ML estimates for materials that may not exist (not first-principles results)

compound, symmetry, case, method, remark, result
NiCd/a-HfO₂ stack, -, -, ML-r²SCAN, a learned potential made the glass; this method failed a lab check, eWF 3.8 eV
Y₂Ni₄Al₅(100) slab, Fmmm, -, ML-r²SCAN, -, work function φ 4.1 eV
HgS (mercury sulfide), P3₁21, at 300 K, ML-r²SCAN, -, isotopically pure lattice thermal conductivity 1.0 W/m-K
CuZn₂GaSe₄, I4̄2m, "Li replacing Zn, in the growth that favours it most", ML-r2SCAN with HSE06 band edges, further charges may be stable, defect formation energy at mid-gap 0.0 eV
a-Ti₀.₅₂Mg₀.₃₅Bi₀.₁₃O₁.₅₈₅, -, -, ML-r²SCAN, a learned potential made the glass, static dielectric constant 23
Hf₄MnN₂, P6₃/mmc, -, ML-r²SCAN, -, ΔE_f -1.1 eV per atom
amorphous Si75Ni15Sc10 oxide, -, -, ML-r2SCAN with HSE06's shift, a learned potential made the glass; this method failed a lab check, estimated E_g (Tauc) 5.8 eV
a-Ti₀.₈₆Zr₀.₁₄O₂, -, -, ML-r2SCAN with HSE06's shift, a learned potential made the glass; this method failed a lab check, estimated E_g (Tauc) 4.0 eV
a-Hf₀.₃₃Ta₀.₃₂Y₀.₂₄Ti₀.₁₁O₂.₀₄, -, -, ML-r2SCAN+rVV10, a learned potential made the glass, energy of formation from the elements -3.5 eV per atom
Nb₃Au₂/β-Ga₂O₃(2̄01) contact, -, -, ML-r2SCAN with HSE06 band edges, this method failed a lab check, n-SBH -0.1 eV
"(Sc,Ge)O_x-inserted amorphous SiO₂/HfO₂ (inserted cations: 75% Sc, 25% Ge)", -, -, ML-r²SCAN, a learned potential made the glass; this method failed a lab check; the HfO2 is largely crystalline, shift in threshold voltage -0.12 V
amorphous Ge54Ga25Se21, -, -, ML-r2SCAN with HSE06's shift, a learned potential made the glass; this method failed a lab check, estimated E_g (Tauc) 0.7 eV
"interface of LaGaO₃ with LaAlₓSc₁₋ₓO₃ (x = 0.5), (001) orientation, at the in-plane lattice constant of SrTiO₃", -, -, an ML model of a dielectric-dependent hybrid+SOC, this method failed a lab check, CBO (LaAl₀.₅Sc₀.₅O₃ − LaGaO₃) 0.7 eV
Ta₂Te₃(201̄)/Cu₂ZnSiTe₄(001) contact, -, -, ML-r2SCAN+rVV10 with HSE06 band edges, this method failed a lab check, n-SBH 0.8 eV
Pb₂ZrTiO₆(110) [perovskite (100)]/cubic ZnS(100) heterojunction, -, -, ML-r2SCAN+rVV10 with HSE06 band edges, -, VBO (Pb₂ZrTiO₆ − ZnS) 0.1 eV
Cu2RuO4, P41, -, ML-HSE, -, high-frequency dielectric constant 9
a-Si₀.₄₃Al₀.₄₂Sc₀.₁₅O₁.₇₁₅, -, -, ML-r²SCAN, a learned potential made the glass, form. energy -3.1 eV per atom
"interface of ZnS₁₋ₓSeₓ (x = 0.75) with Al₀.₀₆₂₅Ga₀.₉₃₇₅As₀.₈₇₅Sb₀.₁₂₅, (001) orientation, at the in-plane lattice constant of InP", -, -, ML-HSE06+SOC, this method failed a lab check, VBO (ZnS₀.₂₅Se₀.₇₅ − Al₀.₀₆₂₅Ga₀.₉₃₇₅As₀.₈₇₅Sb₀.₁₂₅) -1.0 eV
NaMnVO4, Cmcm, -, ML-r²SCAN, -, effective mass (holes) 4 m₀
LiGa₃Al₂Te₂Se₆, C2, -, ML-HSE, -, estimated E_gap 2.4 eV
Bi2AsS2, C2/m, N on S's site, ML-r2SCAN+rVV10 with HSE06 band edges, further charges may be stable, (0/−) thermodynamic transition level above the valence band edge 0.0 eV
BaAc4MgMn2S10, P-1, -, ML-r2SCAN and PBEsol+U, -, high-frequency dielectric constant 6.8
a-La₀.₆₃Hf₀.₃₇O₁.₆₈₅, -, -, ML-r2SCAN+rVV10, a learned potential made the glass, energy of formation from the elements -3.8 eV per atom
GaTaSe, P4/nmm, -, ML-r²SCAN, -, ΔE_f -0.5 eV per atom